ML-r2SCAN+rVV10 with HSE06 band edges predicts that rhombohedral CuAlO₂(011̄2) contacted by cubic LaPd₃(110) (remark: this method failed a lab check) has an n-type barrier height of 1.44 eV.
ML-r2SCAN+rVV10 gives triclinic silver copper palladium bromide Ag₂CuPdBr₆ [P1] a mh of 2.79 mₑ.
ML-HSE06 + SOC gives the junction between AlSb and In₀.₃₁₂₅Ga₀.₆₈₇₅As₀.₃₁₂₅Sb₀.₆₈₇₅, pseudomorphic on GaAs(001) (remark: this method failed a lab check) a conduction band step from AlSb to In₀.₃₁₂₅Ga₀.₆₈₇₅As₀.₃₁₂₅Sb₀.₆₈₇₅ of 0.01 eV.
ML-HSE06 hybrid DFT predicts that oxygen on the nitrogen site in monoclinic Sr₅Ge₂N₆ [C2/c] (remark: further charges may be stable) has a trap level Et − Ev (−/0) of 2.31 eV.
ML-r2SCAN+rVV10 gives orthorhombic NaSiON (010) [Pca2₁] an ionization potential (IP) of 3.72 eV.
ML-r2SCAN meta-GGA gives amorphous Nb₅₆Si₁₈B₂₆ (at.%) (remark: a learned potential made the glass) an energy of formation of -0.38 eV/atom.
ML-r2SCAN+rVV10 with HSE06 band edges gives CoAl(110) on scheelite-structured BaWO₄(001) an n-type barrier height of 1.90 eV.
ML-r2SCAN+rVV10 predicts that C6H12CrON3 [R3m] has a mh of 15.0 mₑ.